Estimates only: a machine-learned model predicted what each named method would give, and no value below is a calculation or measurement. Some random noise has been added.

The ML-predicted HSE06 prediction for the pair binding energy of Ru at an interstitial site directly beside a single Ti atom replacing Si in Si (remark: all defects neutral) is 1.6 eV.
The predicted neutral-pair binding energy for interstitial O immediately neighbouring Ag substituting for Si in Si, using ML-predicted HSE06, is about 0.9 eV.
Method: ML-predicted r2SCAN; property: interfacial work of separation (both surfaces relaxed, impurity retained by the one that binds it more strongly); structure: Cr(110) bonded to fluorite-type CaF2(111) with S at a coverage of 0.44 ML in between (remark: not checked against measurements); value: 0.0 J/m².
For an interstitial Hf atom adjacent to a substitutional P atom in Si (Fd-3m), the pairing energy (isolated neutral defects minus neutral pair, positive if bound) expected from ML-predicted HSE06 is about 0.5 eV.
Result for the RuAl(110)/WB(112) (α-MoB structure) interface with 11.7 C atoms per square nanometre (remark: not checked against measurements), ML-predicted r2SCAN level, separation energy per unit area (after relaxation, impurity kept on the side that minimizes the energy): about 2.79 J/m2.
ML-predicted HSE06 neutral-state binding energy for zinc-blende InP with the Ru_i defect sitting right next to the Mo interstitial: 2.3 eV.
Evaluating the complex binding energy (sum of the two neutral formation energies minus that of the neutral pair) for substitutional Se on the O site with an extra Na atom between lattice sites as its nearest neighbour in Hf0.5Zr0.5O2 in hafnia's polar orthorhombic form, with Hf and Zr in alternate (001) planes with ML-predicted HSE06 gives 0.4 eV.
The work of separation after relaxation for Ga(010)/ζ-Fe2N-type W2C(111) with an amount of F equivalent to 0.79 ML between film and substrate (remark: not checked against measurements), according to ML-predicted r2SCAN, is 0.9 J/m².
